Approximate values: calculated results with some random noise added.

The approximate r2SCAN with HSE06 band edges value of the p-type barrier height for a film of ScAg on AlN (10-10) (remark: this method failed its lab check) is 3.36 eV.
Note on Nb3Sn on CdSe(10-10) (remark: this method failed its lab check): p-type barrier height with approximate r2SCAN with HSE06 band edges is about 1.6 eV.
Note on Hf2Pd on ZnO(000-1) (remark: this method failed its lab check): p-type barrier height with approximate r2SCAN with HSE06 band edges is 3.0 eV.
Here the p-type barrier height for a film of IrGa on N-terminated diamond (100) (remark: this method failed its lab check) is given by approximate r2SCAN with HSE06 band edges as 2.14 eV.
We report the approximate r2SCAN with HSE06 band edges p-type barrier height for a film of MoPt2Si3 on SiGe (100) (remark: this method failed its lab check) as 0.3 eV.
For a film of CaSi on AlGaAs2 (110) (remark: this method failed a lab check: a barrier's change between two contacts on one III–V crystal; this method failed a lab check: a barrier's change between two nitrides or other such compounds on Si or Ge), approximate r2SCAN with HSE06 band edges gives the p-type barrier height as 1.6 eV.
If approximate r2SCAN with HSE06 band edges is used for TiB on SiGe(001) (remark: this method failed its lab check), the resulting p-type barrier height is 0.22 eV.
The p-type barrier height for P6/mmm NdGa2(10-12) on Pm-3m SrZrO3(100) (remark: this method failed a lab check: a barrier's change between two metals on one substrate; 4f levels left out), according to approximate r2SCAN+rVV10 with HSE06 band edges, is about 3.8 eV.
Note on amorphous AlO1.09N0.27 in contact with GaAs (remark: a learned potential made the glass; this method failed its lab check): valence-band offset (semiconductor minus the insulator) with approximate r2SCAN with hybrid band edges is 3.29 eV.
In approximate r2SCAN+rVV10 with HSE06 band edges, the p-type barrier height associated with the Rh (110)/ZrNCl monolayer contact (remark: this method failed a lab check: a barrier's change between two contacts, against spectra) is 3.18 eV.
Our approximate r2SCAN with HSE06 band edges estimate of the p-type barrier height for VNi2Ga on AlAs(001) (remark: this method failed its lab check) is 1.31 eV.
Approximate r2SCAN with hybrid band edges predicts the valence-band offset (semiconductor minus the insulator) for amorphous AlGaO3 in contact with Ge (remark: a learned potential made the glass; this method failed its lab check) to be about 3.77 eV.
System: CoSr on amorphous ZrO2 (remark: a learned potential made the glass; doubtful); functional: approximate r2SCAN with HSE06 band edges; p-type barrier height: about 4.4 eV.
